Compound  Symmetry  Theory  Remark  Result
P63/mmc NbSe2(0001) on Fm-3m ZrO2(110)  -  ML-r²SCAN+rVV10 with HSE06 band edges  this method failed a lab check  n-type barrier height 3.96 eV
orthorhombic Cu8Cd3Sn4CrTe8O8  Imm2  ML-r²SCANh  -  enthalpy of formation -0.70 eV per atom
hexagonal Ta2Ti10Pb2N11 (tantalum titanium lead nitride)  P6_3/mmc  ML-HSE06  -  predicted band gap 0.00 eV
Ag3Sn on Ge(111)  -  ML-r²SCAN with HSE06 band edges  this method failed a lab check  n-type barrier height 0.66 eV